A machine-learned model estimated all of the following values to approximate the stated functional; they are not calculations or measurements. Some random noise has been added.

The predicted pairing energy (positive = bound) for neutral pair from neutral constituents for a zinc–barium defect pair (Zn_Si–Ba_Si) in zinc-blende Si₀.₅Ge₀.₅ (compositionally ordered alloy), using surrogate HSE06, is about 1.07 eV.
Our surrogate r2SCAN estimate of the segregation energy (final minus initial energy as the dopant leaves the semiconductor interior for the best interface site) for interstitial Sc at the interface that Si(110) forms with Zn (hcp) (remark: an idealized interface) is about -2.64 eV.
In the case of an interstitial Sc atom at the buried interface of HfZn2-covered Si(100) (remark: an idealized interface), the segregation energy (negative when the best interface site is more stable than a site inside the semiconductor) from surrogate r2SCAN is -2.5 eV.
System: a complex of antimony at the fluorine position and chlorine in an interstitial position (Sb_F–Cl_i) in fluorite CaF2; functional: surrogate HSE06; binding energy Eb (neutral pair from neutral constituents, isolated defects minus complex): 3.0 eV.
Applied to a pair made of Sb substituting for F and interstitial Ti in cubic calcium fluoride, surrogate HSE06 gives the binding energy Eb (neutral pair from neutral constituents, energy cost of separating the pair) as 4.4 eV.
